Values estimated by a neural network for real and hypothetical materials (not simulated directly).

Ba2YAuO6 in Fm-3m by ML-DFT (r2SCAN) -> hole effective mass m_h* 2.9 m0
Hf4H4MnN8O2 in P21/c by ML-r²SCAN+rVV10 (remark: without LO-TO splitting) -> maximum zone-center phonon frequency (no LO-TO splitting) 3541 cm-1